# Estimates from a network trained on simulations for materials that may not exist (not first-principles results)

Within ML-r2SCAN+rVV10, silicon yttrium hafnium oxynitride glass (Si0.63Y0.26Hf0.11O0.84N0.687) (remark: a learned potential made the glass) is found to have an energy of formation from the elements of -2.38 eV atom⁻¹.
Within ML-r2SCAN+rVV10, amorphous As53Ge14S33 (remark: a learned potential made the glass) is found to have an energy of formation from the elements of -0.03 eV atom⁻¹.
Within ML-r2SCAN+rVV10, zirconium boron silicon germanium oxynitride glass (Zr0.45B0.38Si0.09Ge0.08O1.021N0.526) (remark: a learned potential made the glass) is found to have an energy of formation from the elements of -2.37 eV atom⁻¹.
Within ML-r2SCAN+rVV10, amorphous Ta78Ti13Ag9 oxide (remark: a learned potential made the glass) is found to have an energy of formation from the elements of -2.97 eV atom⁻¹.
Within ML-r2SCAN+rVV10, Ga0.72Hf0.28O1.64 glass (remark: a learned potential made the glass) is found to have an energy of formation from the elements of -2.53 eV atom⁻¹.
Within ML-r2SCAN+rVV10, InSnGaOx glass (In:Sn:Ga = 66:18:16) (remark: a learned potential made the glass) is found to have an energy of formation from the elements of -1.81 eV atom⁻¹.
amorphous Ge30Sn15Se35Ga20 was studied in ML-r2SCAN+rVV10 (remark: a learned potential made the glass), where its energy of formation from the elements equals -0.21 eV atom⁻¹.
Within ML-r2SCAN meta-GGA, amorphous Mo34Cu37Mg29 (remark: a learned potential made the glass) is found to have an energy of formation from the elements of 0.22 eV atom⁻¹.
Within ML-r2SCAN meta-GGA, glassy Fe0.45Co0.39Nb0.12Ta0.04 (remark: a learned potential made the glass) is found to have an energy of formation from the elements of 0.09 eV atom⁻¹.
Within ML-r2SCAN+rVV10, Zn0.53Ca0.24Mg0.23Ox glass (remark: a learned potential made the glass) is found to have an energy of formation from the elements of -2.19 eV atom⁻¹.
Within ML-r2SCAN+rVV10, aluminum hafnium barium oxynitride glass (Al0.84Hf0.12Ba0.04O0.474N0.711) (remark: a learned potential made the glass) is found to have an energy of formation from the elements of -2.10 eV atom⁻¹.
Te0.59Se0.19Ge0.18Ag0.04 glass was studied in ML-r2SCAN+rVV10 (remark: a learned potential made the glass), where its energy of formation from the elements equals 0.02 eV atom⁻¹.
amorphous In77P15Al8 oxide was studied in ML-r2SCAN+rVV10 (remark: a learned potential made the glass), where its energy of formation from the elements equals -2.05 eV atom⁻¹.
In0.6W0.3Zn0.1O1.9 glass was studied in ML-r2SCAN+rVV10 (remark: a learned potential made the glass), where its energy of formation from the elements equals -1.97 eV atom⁻¹.
Within ML-r2SCAN meta-GGA, amorphous W67Co24Ta9 (remark: a learned potential made the glass) is found to have an energy of formation from the elements of 0.31 eV atom⁻¹.
Within ML-r2SCAN+rVV10, niobium strontium oxynitride glass (Nb0.79Sr0.21O1.814N0.247) (remark: a learned potential made the glass) is found to have an energy of formation from the elements of -2.79 eV atom⁻¹.
Sn0.48Mg0.3B0.22O1.59 glass was studied in ML-r2SCAN+rVV10 (remark: a learned potential made the glass), where its energy of formation from the elements equals -2.21 eV atom⁻¹.
Within ML-r2SCAN+rVV10, Ge0.55S0.23Fe0.14Sb0.08 glass (remark: a learned potential made the glass) is found to have an energy of formation from the elements of -0.03 eV atom⁻¹.
amorphous Si48Co26La26 oxide was studied in ML-r2SCAN+rVV10 (remark: a learned potential made the glass), where its energy of formation from the elements equals -2.98 eV atom⁻¹.
Within ML-r2SCAN+rVV10, Sb0.56Ge0.32As0.12 glass (remark: a learned potential made the glass) is found to have an energy of formation from the elements of 0.14 eV atom⁻¹.
Within ML-r2SCAN meta-GGA, glassy W0.69Co0.18Pt0.13 (remark: a learned potential made the glass) is found to have an energy of formation from the elements of 0.26 eV atom⁻¹.
Ga0.47Si0.38Zn0.15O1.61 glass was studied in ML-r2SCAN+rVV10 (remark: a learned potential made the glass), where its energy of formation from the elements equals -2.34 eV atom⁻¹.
Within ML-r2SCAN meta-GGA, amorphous Al62Hf11Ni11W16 (remark: a learned potential made the glass) is found to have an energy of formation from the elements of -0.13 eV atom⁻¹.
Te0.44Se0.29Si0.27 glass was studied in ML-r2SCAN+rVV10 (remark: a learned potential made the glass), where its energy of formation from the elements equals -0.14 eV atom⁻¹.